trigonal In₂Th₂RbCsCl₁₂ in P3̄1c, #163
functional: ML-r²SCAN+rVV10
estimated least direct gap with spin-orbit coupling: 3.64 eV

monoclinic BiHgI in C2/m, #12
functional: ML-r²SCAN+rVV10
estimated least direct gap with spin-orbit coupling: 0.54 eV

Ca3PbH2 in Cmcm
functional: ML-r²SCAN+rVV10
estimated least direct gap with spin-orbit coupling: 0.45 eV

MgSnSe2 in R-3m
functional: ML-HSE06
estimated least direct gap with spin-orbit coupling: 1.07 eV